compound & functional & valence offset (film less substrate) [eV] \\
\hline
scheelite-type CaZnF$_{4}$(001) grown on cubic GaAs(100) & ML-r2SCAN+rVV10 with HSE06 band edges & -6.2 \\
I4/mmm Bi2O2Se(112) on F-43m ZnTe(100), fit 3 & ML-r2SCAN+rVV10 with HSE06 band edges & -1.1 \\
rhombohedral Ba$_{2}$NF(10$\bar{1}$4) grown on monoclinic YTaO$_{4}$(010) & ML-r2SCAN+rVV10 with HSE06 band edges & 4.1 \\
cubic Li$_{3}$Sb(110) grown on cubic Mg$_{2}$Ge(110), fit 2 & ML-r2SCAN+rVV10 with HSE06 band edges & -0.2 \\